ML-r2SCAN gives CdNa₂Cl₄ in I4/mmm a longitudinal wave velocity of 3.89 km/s. ML-r2SCAN gives Sr₂HfSiGe₄Mo₄Au₃ in P1 a longitudinal wave velocity of 4.32 km/s. ML-r2SCAN predicts that Al₉Ru₂Ba in P6/mmm has a longitudinal wave velocity of 5.88 km/s. ML-r2SCAN predicts that In₂Ag₂GeO₆ in Cc has a longitudinal wave velocity of 4.45 km/s. ML-r2SCAN gives La₂CN in Cmmm a longitudinal wave velocity of 4.68 km/s. ML-r2SCAN gives Ru₃Mg₂Ba in P6/mmm a longitudinal wave velocity of 4.57 km/s. ML-r2SCAN gives Cr₂Ho₂C₃ in C2/m a longitudinal wave velocity of 5.59 km/s. ML-r²SCAN+rVV10 predicts that MgGa₂S₄ (magnesium gallium sulfide) in P-42m has a longitudinal wave velocity of 5.13 km/s. ML-r2SCAN predicts that Y2FeCu in Cmmm has a longitudinal wave velocity of 4.17 km/s. ML-r2SCAN gives Zn₄Rh₃ in I4/mmm a longitudinal wave velocity of 5.18 km/s. ML-r²SCAN+U gives CrFeCa₂O₆ in P1 a longitudinal wave velocity of 7.81 km/s. ML-r2SCAN predicts that Ta2V3Sb in R-3m has a longitudinal wave velocity of 5.32 km/s. ML-r2SCAN predicts that GaPtAu₂Ca in I-4m2 has a longitudinal wave velocity of 3.31 km/s. ML-r²SCAN+U predicts that Cu₃V₂Al₄CaO₁₄ in I-4m2 has a longitudinal wave velocity of 8.40 km/s. ML-r²SCAN+U predicts that CrFeY₂O₆ in P2₁/c has a longitudinal wave velocity of 7.56 km/s. ML-r²SCAN+rVV10 gives Sn₃BeRb₃Sb₅ in P4/n a longitudinal wave velocity of 2.77 km/s.